- trigonal Cu2CaS2 in #164, Cu self-interstitial, in the growth that favours it most: ML-r²SCAN with HSE06 band edges (remark: further charges may be stable) formation energy with Fermi level at valence band top (charge +1) 0.59 eV